Estimates for ideal, clean interfaces

1. P-4m2 Ga2AsP(100) [zincblende (110)] on P-3m1 Ac2O3(0001): ML-estimated r2SCAN+rVV10 work of separation 1.02 J/m²
2. Ta6S(10-1)/BaAg5(11-21) interface: ML-estimated r2SCAN+rVV10 work of separation 1.99 J/m²
3. P21/c TaON(111) on Cmcm BaZnOS(010): ML-estimated r2SCAN+rVV10 work of separation 1.02 J/m²
4. R-3m PtCoO2(01-12) on Fm-3m Al(110): ML-estimated r2SCAN+rVV10 work of separation 2.79 J/m²
5. TiAl(001)/monoclinic Al2O3(100) interface: ML-estimated r2SCAN+rVV10 (remark: this method failed a lab check: work of separation) work of separation 2.2 J/m²
6. Pm-3m NdB6(111) on Pm-3m ScAl3(110): ML-estimated r2SCAN+rVV10 work of separation 1.79 J/m²
7. Fm-3m NiSi2(111) on I-42d SiO2(110): ML-estimated r2SCAN+rVV10 (remark: this method failed a lab check: work of separation) work of separation 1.7 J/m²
8. ZrTe3(10-1)/AlB2(0001) interface: ML-estimated r2SCAN+rVV10 work of separation 0.99 J/m²
9. film of Zn(0001) on WO2(100): ML-estimated r2SCAN+rVV10 (remark: this method has passed no lab check, and failed one on pairs that react) work of separation 0.79 J/m²
10. Cu3Al(001)/VB(111) interface: ML-estimated r2SCAN+rVV10 work of separation 3.72 J/m²
11. Pd7Se4(110)/LaZn5(10-10) interface: ML-estimated r2SCAN+rVV10 work of separation 3.04 J/m²
12. tetragonal MoO2(101)/YCo5(0001) interface: ML-estimated r2SCAN+rVV10 work of separation 2.54 J/m²
13. P-3m1 SrZn2P2(10-11) on P-3m1 MgI2(01-11): ML-estimated r2SCAN+rVV10 work of separation 0.53 J/m²
14. InSe(0001) (P63/mmc)/Te(10-10) interface: ML-estimated r2SCAN+rVV10 work of separation 0.24 J/m²
15. film of Ir(001) on WSi2(001): ML-estimated r2SCAN+rVV10 (remark: this method has passed no lab check, and failed one on pairs that react) work of separation 5.39 J/m²
16. FeNi3(111)/Re(0001) interface: ML-estimated r2SCAN+rVV10 work of separation 4.94 J/m²
17. Im-3m Ir3Ge7(110) on P63/mmc Hf3Al3C5(0001): ML-estimated r2SCAN+rVV10 work of separation 2.88 J/m²
18. SrGa4(112)/Ba2PdF6(100) interface: ML-estimated r2SCAN+rVV10 (remark: this method failed a lab check: work of separation) work of separation 1.1 J/m²
19. BaPd(010)/BeSe(100) interface: ML-estimated r2SCAN+rVV10 (remark: this method failed a lab check: work of separation) work of separation 1.3 J/m²
20. Ir3Si4(100)/Ti3AlN(100) interface: ML-estimated r2SCAN+rVV10 work of separation 3.4 J/m²
21. Au(110)/ScPt3(111) interface: ML-estimated r2SCAN+rVV10 work of separation 2.84 J/m²
22. CuPd(110) on Ta3N5(110) (pseudobrookite structure): ML-estimated r2SCAN+rVV10 (remark: this method failed its lab check) work of separation 1.82 J/m²
23. Fdd2 Y3Ge5(011) on I-42d ZnGeAs2(100): ML-estimated r2SCAN+rVV10 (remark: this method failed a lab check: work of separation) work of separation 1.56 J/m²
24. MnF2(100)/BaSnO3(110) interface: ML-estimated r2SCAN+rVV10 work of separation 1.54 J/m²
25. Pt2Ge3(100)/YVO4(100) interface: ML-estimated r2SCAN+rVV10 (remark: this method failed a lab check: work of separation) work of separation 0.89 J/m²
26. TaB2(10-11)/ZnF2(101) interface: ML-estimated r2SCAN+rVV10 (remark: this method failed a lab check: work of separation) work of separation 1.24 J/m²
27. P-421m AgYTe2(001) on C2221 Y3TaO7(010): ML-estimated r2SCAN+rVV10 work of separation 1.22 J/m²
28. SiGe(110)/BaZnF4(110) interface: ML-estimated r2SCAN+rVV10 work of separation 1.36 J/m²
29. Cu3Sn(100)/TaB2(10-12) interface: ML-estimated r2SCAN+rVV10 work of separation 2.94 J/m²
30. Ti9Se2(010)/BaSe(100) interface: ML-estimated r2SCAN+rVV10 (remark: this method failed a lab check: work of separation) work of separation 0.91 J/m²
31. YP(100)/OsAl2(110) interface: ML-estimated r2SCAN+rVV10 (remark: this method failed a lab check: work of separation) work of separation 1.96 J/m²
32. BaMoO3(100)/Au(111) interface: ML-estimated r2SCAN+rVV10 work of separation 1.53 J/m²